Surrogate-model predictions

ML-predicted r2SCAN+rVV10 predicts that P4/mmm NbIr(100) on P-3m1 CaO2H2(0001) (remark: this method failed a lab check: work of separation) has a work per unit area to separate the interface into two free surfaces of 1.44 J/m2.

ML-predicted r2SCAN+rVV10 predicts that the InTe(110) (Fm-3m)/CoSi2(110) (Fm-3m) interface has a work per unit area to separate the interface into two free surfaces of 1.42 J/m2.

ML-predicted r2SCAN+rVV10 predicts that the MoP(10-10) (P-6m2)/TaON(11-1) (P21/c) interface (remark: this method failed a lab check: work of separation) has a work per unit area to separate the interface into two free surfaces of 1.44 J/m2.

ML-predicted r2SCAN+rVV10 gives P4/mmm MnPt(101) on Fm-3m Rh2P(100) a work per unit area to separate the interface into two free surfaces of 4.07 J/m2.

ML-predicted r2SCAN+rVV10 gives P63/mmc Ti2AlC(0001) on P-3m1 MgI2(0001) (remark: this method failed a lab check: work of separation) a work per unit area to separate the interface into two free surfaces of 0.52 J/m2.

ML-predicted r2SCAN+rVV10 gives the NbAu2(10-10) (P6/mmm)/GaF3(01-12) (R-3c) interface (remark: this method failed a lab check: work of separation) a work per unit area to separate the interface into two free surfaces of 2.17 J/m2.

ML-predicted r2SCAN+rVV10 predicts that Ca(111) in contact with BN(110) (zinc blende type) (remark: this method failed its lab check) has a reversible work per unit area to separate the interface into two free surfaces of 1.49 J/m2.

ML-predicted r2SCAN+rVV10 gives the Pd20Te7(01-12) (R-3)/RbF(100) (Fm-3m) interface (remark: this method failed a lab check: work of separation) a work per unit area to separate the interface into two free surfaces of 0.4 J/m2.

ML-predicted r2SCAN+rVV10 predicts that the ZrSi(111) (Cmcm)/TbHg(100) (Pm-3m) interface has a work per unit area to separate the interface into two free surfaces of 2.55 J/m2.

ML-predicted r2SCAN+rVV10 predicts that the LaMg2(100) (Fd-3m)/InGaSb2(100) (P-4m2) [zincblende (110)] interface (remark: this method failed a lab check: work of separation) has a work per unit area to separate the interface into two free surfaces of 1.98 J/m2.

ML-predicted r2SCAN+rVV10 predicts that the MoC(11-20) (P-6m2)/V3Sb(110) (Pm-3n) interface has a work per unit area to separate the interface into two free surfaces of 5.77 J/m2.

ML-predicted r2SCAN+rVV10 gives Fm-3m ScAs(100) on Fd-3m MgCu2(100) a work per unit area to separate the interface into two free surfaces of 1.64 J/m2.

ML-predicted r2SCAN+rVV10 gives the Ta4AlC3(0001) (P63/mmc)/BaO(100) (Fm-3m) interface (remark: this method failed a lab check: work of separation) a work per unit area to separate the interface into two free surfaces of 1.13 J/m2.

ML-predicted r2SCAN+rVV10 gives the ThNiSn(110) (F-43m)/Ca4P2O(001) (I4/mmm) interface a work per unit area to separate the interface into two free surfaces of 1.37 J/m2.

ML-predicted r2SCAN+rVV10 gives the Ta(110) (Im-3m)/PbS(100) (Fm-3m) interface (remark: this method failed a lab check: work of separation) a work per unit area to separate the interface into two free surfaces of 3.05 J/m2.

ML-predicted r2SCAN+rVV10 predicts that the LaZn(111) (Pm-3m)/La10Si8O3(10-10) (P6/mmm) interface has a work per unit area to separate the interface into two free surfaces of 1.91 J/m2.

ML-predicted r2SCAN+rVV10 gives the W2C(010) (Pbcn)/TbHg(111) (Pm-3m) interface a work per unit area to separate the interface into two free surfaces of 3.94 J/m2.

ML-predicted r2SCAN+rVV10 gives I4/mcm Hf2Ge(101) on Fd-3m ScNi2(111) a work per unit area to separate the interface into two free surfaces of 3.76 J/m2.

ML-predicted r2SCAN+rVV10 gives the K(111) (Im-3m)/Co2Si(001) (Pnma) interface a work per unit area to separate the interface into two free surfaces of 1.33 J/m2.

ML-predicted r2SCAN+rVV10 gives the Ni(100) (Fm-3m)/Mo2N(101) (I41/amd) interface a work per unit area to separate the interface into two free surfaces of 4.82 J/m2.

ML-predicted r2SCAN+rVV10 gives the Zr5Al3C(10-10) (P63/mcm)/Co2FeAl(110) (Fm-3m) interface a work per unit area to separate the interface into two free surfaces of 3.8 J/m2.

ML-predicted r2SCAN+rVV10 gives Fm-3m Rb2PbCl6(110) on P-4m2 InGaAs2(100) [zincblende (110)] a work per unit area to separate the interface into two free surfaces of 0.78 J/m2.

ML-predicted r2SCAN+rVV10 gives the CuAu(001) (P4/mmm)/Ti5Si3(10-10) (P63/mcm) interface a work per unit area to separate the interface into two free surfaces of 4.06 J/m2.

ML-predicted r2SCAN+rVV10 predicts that P63/mmc Zn(0001) on I-42d AgAlSe2(101) (remark: this method failed a lab check: work of separation) has a work per unit area to separate the interface into two free surfaces of 0.73 J/m2.

ML-predicted r2SCAN+rVV10 predicts that the NiSb2(010) (Pnnm)/Cu2CdSnTe4(101) (I-42m) interface (remark: this method failed a lab check: work of separation) has a work per unit area to separate the interface into two free surfaces of 0.69 J/m2.

ML-predicted r2SCAN+rVV10 gives the BaNbO3(110) (Pm-3m)/YScO3(001) (Pnma) interface (remark: this method failed a lab check: work of separation) a work per unit area to separate the interface into two free surfaces of 2.95 J/m2.

ML-predicted r2SCAN+rVV10 predicts that Y(0001) on YSi(010) (CrB structure) (remark: this method has passed no lab check, and failed one on pairs that react) has a reversible work per unit area to separate the interface into two free surfaces of 1.87 J/m2.

ML-predicted r2SCAN+rVV10 predicts that the Zr5Al3C(10-10) (P63/mcm)/TbAs(100) (Fm-3m) interface has a work per unit area to separate the interface into two free surfaces of 1.83 J/m2.

ML-predicted r2SCAN+rVV10 predicts that Pm-3m HoHg(111) on P63/mmc Ru2B3(10-11) has a work per unit area to separate the interface into two free surfaces of 3.38 J/m2.

ML-predicted r2SCAN+rVV10 predicts that the Te(10-10) (P3121)/Ba2ZrO4(110) (I4/mmm) interface has a work per unit area to separate the interface into two free surfaces of 0.44 J/m2.

ML-predicted r2SCAN+rVV10 predicts that NiAl(110) in contact with TiSi2(001) (C49 type) (remark: this method has passed no lab check, and failed one on pairs that react) has a reversible work per unit area to separate the interface into two free surfaces of 2.85 J/m2.

ML-predicted r2SCAN+rVV10 gives Fm-3m Co2FeAl(100) on R-3m Ba3Nb2O8(01-12) (remark: this method failed a lab check: work of separation) a work per unit area to separate the interface into two free surfaces of 0.95 J/m2.